Estimates for ideal, clean interfaces

We ran ML-r2SCAN+rVV10 on HfSi(001) (Pnma) with a Ta₃B₂(100) (P4/mbm) overlayer and found that its work of separation is 3.61 J/m².
When C2 Ni5Ge3(100) on Fm-3m LaS(100) is calculated with ML-r2SCAN+rVV10, the work of separation is 2.08 J/m².
When P63/mmc Re(10-10) on P6/mmm YSi2(10-11) is calculated with ML-r2SCAN+rVV10, the work of separation is 3.57 J/m².
When MgSe(100) (Fm-3m) with a TiNb₃O₆(10-11) (R-3) overlayer is calculated with ML-r2SCAN+rVV10, the work of separation is 0.99 J/m².
When ZrS₃(001) (P2₁/m) with a GeTe(110) (Fm-3m) overlayer is calculated with ML-r2SCAN+rVV10, the work of separation is 0.3 J/m².
We ran ML-r2SCAN+rVV10 on TiSi₂(001) (Fddd) with a TiB₂(10-11) (P6/mmm) overlayer and found that its work of separation is 3.46 J/m².
When P-3m1 SnS2(0001) on P21/c PrCuS2(001) is calculated with ML-r2SCAN+rVV10, the work of separation is 0.32 J/m².
We ran ML-r2SCAN+rVV10 on P-62m TaN(10-11) on Fd-3m Si(110) (remark: this method failed a lab check: work of separation) and found that its work of separation is 2.77 J/m².
When P6/mmm YSi2(10-10) on P-421m BaTe3(001) is calculated with ML-r2SCAN+rVV10 (remark: this method failed a lab check: work of separation), the work of separation is 0.87 J/m².
We ran ML-r2SCAN+rVV10 on SrMg₂As₂(0001) (P-3m1) with a NaF(100) (Fm-3m) overlayer and found that its work of separation is 0.55 J/m².
We ran ML-r2SCAN+rVV10 on a Cu(111)/Mg-terminated aluminium diboride-structured MgB₂(0001) stack (remark: this method has passed no lab check, and failed one on pairs that react) and found that its work of separation is 2.82 J/m².
We ran ML-r2SCAN+rVV10 on Cu₂O(110) (Pn-3m) with a LiAlSi(110) (F-43m) overlayer and found that its work of separation is 2.07 J/m².
When ThNi₂(0001) (P6/mmm) with an IrGe(001) (Pnma) overlayer is calculated with ML-r2SCAN+rVV10, the work of separation is 3.82 J/m².
When TaBO₄(100) (I4₁/amd) with a Nb(110) (Im-3m) overlayer is calculated with ML-r2SCAN+rVV10 (remark: this method failed a lab check: work of separation), the work of separation is 2.26 J/m².
When OsSi(100) (P2₁3) with a BaNiO₃(11-20) (P6₃/mmc) overlayer is calculated with ML-r2SCAN+rVV10, the work of separation is 2.09 J/m².
We ran ML-r2SCAN+rVV10 on PtGe₂(101) (Pnnm) with a TiAl₃(101) (I4/mmm) overlayer and found that its work of separation is 2.94 J/m².
We ran ML-r2SCAN+rVV10 on Fe₂B(101) (I4/mcm) with a Ni₃Si(110) (Pm-3m) overlayer and found that its work of separation is 5.34 J/m².
When ZnO₂H₂(101) (P2₁2₁2₁) with a Mo₅Ge₃(100) (I4/mcm) overlayer is calculated with ML-r2SCAN+rVV10 (remark: this method failed a lab check: work of separation), the work of separation is 1.27 J/m².
When NdS₂(100) (P2₁/c) with a TaS₂(0001) (P6₃/mmc) overlayer is calculated with ML-r2SCAN+rVV10 (remark: this method failed a lab check: work of separation), the work of separation is 0.61 J/m².
When PdAs₂(100) (Pa-3) with an AuZn(100) (Pm-3m) overlayer is calculated with ML-r2SCAN+rVV10, the work of separation is 2.21 J/m².
We ran ML-r2SCAN+rVV10 on P63/mmc Co(10-10) on R-3m RbHoSe2(11-20) (remark: this method failed a lab check: work of separation) and found that its work of separation is 1.43 J/m².
We ran ML-r2SCAN+rVV10 on Cu₂CdSiTe₄(001) (I-42m) with a ZnIn₂Te₄(100) (I-4) overlayer and found that its work of separation is 0.42 J/m².
We ran ML-r2SCAN+rVV10 on TaB₂(10-12) (P6/mmm) with an YbSi₂(11-20) (P6/mmm) overlayer and found that its work of separation is 2.77 J/m².
We ran ML-r2SCAN+rVV10 on Cd(0001) (P6₃/mmc) with a Tc(10-11) (P6₃/mmc) overlayer and found that its work of separation is 2.77 J/m².